Machine-learning estimates, not calculations

monoclinic ZrO$_2$ [P2$_1$/c, no. 14], C$_{i}$-Si$_{Zr}$ pair / ML-predicted HSE06 / binding energy E$_b$ (> 0 is attractive) for (Si$_{Zr}$–C$_{i}$)$^{2-}$ from Si$_{Zr}^{0}$ + C$_{i}^{2-}$ 1.63 eV
3C-SiC, S$_{C}$-Bi$_{Si}$ pair / ML-estimated HSE06 / binding energy E$_b$ (> 0 is attractive) for neutral pair from neutral constituents -0.44 eV
θ-Al$_2$O$_3$, Co diffusing interstitially, q=+2 / ML-estimated HSE06 / migration barrier 0.46 eV
polar orthorhombic HfO$_2$ [Pca2$_1$, no. 29], Re$_{Hf}$-N$_{O}$ pair / ML-predicted HSE06 (remark: shallow levels aren't counted) / ε(5-/6-) − E$_v$ 5.86 eV